At the ML-DFT (r2SCAN) level, the (101) surface of Si3NiAg3H4Au [Fmm2] shows a work function Φ of 4.63 eV.
According to an ML model of the study of adsorption in HSE06+D4 (starting from r²SCAN+rVV10's structures), a PrCuRh(001) slab [No. 62] has an energy change on oxygen adsorption using the HSE06 hybrid functional with Grimme's D4 dispersion of -1.17 eV.
At the ML-r²SCAN+rVV10 level, the (100) surface of Nb2Co2In [P4/mbm] shows a work function Φ of 4.13 eV.
At the ML-r²SCAN and r²SCAN+rVV10 level, BaSr$_{2}$MgAs$_{2}$O [No. 2] shows an ion-clamped dielectric constant of 6.69.